# Neural-network predictions (not first-principles results)

[ML-r²SCAN] Ir5 O30 Ta9 (C2): shear modulus = 99 GPa
[an ML model of the study of adsorption in HSE06+D4 (starting from r2SCAN+rVV10's structures)] Ge1 Se1 Y2(110) surface (P4/mmm): adsorption energy of S by HSE06+D4 = -1.72 eV
[an ML model of a learned potential] melt-quenched amorphous Si₀.₄₁Y₀.₃₇Sr₀.₂₂O₁.₅₉₅: density = 3.99 g/cm³
[ML-r2SCAN+rVV10 with HSE06 band edges] Tl(0001) on BaO-terminated BaZrO₃(001): electron barrier = 1.87 eV
[ML-HSE06] Ni1 O5 Sn2 (Cmcm), Oᵢ defect (remark: further charges may be stable): transition level above valence band (+1/0) = 0.73 eV
[ML-DD-RSH-CAM] yttrium orthoborate (P2₁/m), Oᵢ defect (remark: further charges may be stable): transition level above valence band (+1/0) = 1.74 eV
[ML-r²SCAN] Hf4 Ni3 Rh1 (Pm): shear modulus = 42.0 GPa
[ML-r²SCAN] amorphous Mg51Al49 oxide (remark: a learned potential made the glass): estimated gap with tail states = 3.65 eV
[ML-r²SCAN] N2 Sc4 Zr1 (R3m): mean linear thermal expansion at 300 K = 7.8 ppm/K
[ML-HSE06] P2 Sr1 (P2₁/c), Se_P defect (remark: further charges may be stable): transition level above valence band (0/-1) = 0.96 eV
[ML-r²SCAN] In1 La3 Mn1 S7 (P6₃): bulk modulus = 56 GPa
[ML-r²SCAN] LiLu2AgSe4 (P21/c), (011) surface: surface energy = 0.49 J/m2
[ML-r2SCAN and r2SCAN+rVV10] beryllium monoxide (Pca2₁): static permittivity = 6.9
[ML-r2SCAN+rVV10] Cd1 Ge3 Te4 (P3₁12): shear modulus = 23.9 GPa
[ML-r²SCAN] amorphous Ni70Ti19Sr11 oxynitride with 33% N (remark: a learned potential made the glass): static dielectric constant = 16.8
[ML-r²SCAN] a-Ba₃₁Zr₆₉ (remark: a learned potential made the glass; the modulus is about 15% above a fully relaxed glass's): Young's modulus = 28.5 GPa
[ML-r2SCAN with hybrid band edges] a-Ga₂Hf₂O₇/Si gate stack (remark: a learned potential made the glass; this method failed a lab check): electron barrier = 0.71 eV
[ML-r2SCAN+rVV10] melt-quenched amorphous Al₀.₃₉Si₀.₃B₀.₂₃Zr₀.₀₈O₁.₆₉ (remark: a learned potential made the glass): Young's modulus = 79 GPa
[ML-r²SCAN] As7 Cs1 P12 (R3̄): energy of formation = -0.05 eV/atom
[ML-r2SCAN+rVV10] two-layer BiOI (remark: this method failed a lab check): work of separation = 0.270 J/m²
[ML-r²SCAN] CaIn3 (Pm-3m), (110) surface: surface energy = 0.67 J/m2
[ML-HSE06 with spin-orbit coupling where it matters, averaged at 300 K, over all directions] Al3 As6 Ga3 Si4 (P3̄m1), carriers: holes: mean hole mass in HSE06 = 0.37 mₑ
[ML-r²SCAN] YAsO4 (I41/amd), (101) surface, from the bulk band edges: ionization energy = 6.08 eV
[ML-r2SCAN+rVV10 with HSE06 band edges] Ni(111) on LaGaO₃(120): electron barrier = 2.49 eV
[ML-HSE06] Be1 I48 Mn14 Sn2 Zn7 (Cc): estimated band gap = 2.79 eV
[ML-r²SCAN] Y3InBi4 (P4322): plasma frequency = 2.78 eV
[ML-r2SCAN+rVV10 with HSE06 band edges] Ga2 Ge1 In2 Rb2 Te8 (P1̄), Hᵢ defect, under the most favorable growth conditions for the defect (remark: further charges may be stable): formation energy with Fermi level in mid gap = 1.48 eV
[ML-HSE06 with spin–orbit coupling] interface of Si₀.₁₈₇₅Ge₀.₇₅Sn₀.₀₆₂₅ with Si₁₋ₓGeₓ (x = 0.28125), pseudomorphic on Si₀.₇₅Ge₀.₂₅(001) (remark: this method failed a lab check): electron barrier from the first layer into the second = -0.19 eV
[ML-r²SCAN] a-ZrO₂–crystalline BaVC₂ interface, with 7 O/nm² at the interface (remark: a learned potential made the glass; this method failed a lab check): effective work function = 3.69 eV
[ML-r2SCAN+rVV10 with HSE06 band edges] Rh₂P(110) (Fm3̄m) on top of ThCl₄(001) (I4₁/amd) (remark: this method failed a lab check): electron barrier = 1.43 eV
[ML-r²SCAN] Al1 O12 P3 Sn2 (P1), neutral v_O defect, O-rich conditions: defect formation energy = 3.92 eV
[ML-r2SCAN+rVV10 with HSE06 band edges] SrTiO₃(100) (Pm3̄m)/IrP₃(110) (Im3̄) interface, coincidence cell 2: valence offset (film less substrate) = -3.19 eV